Estimates for ideal, clean interfaces

{"formula": "R-3m BaSiF6(11-20) on Fm-3m SrF2(111)", "xc": "ML-estimated r2SCAN+rVV10", "work of interfacial separation [J/m²]": 0.5}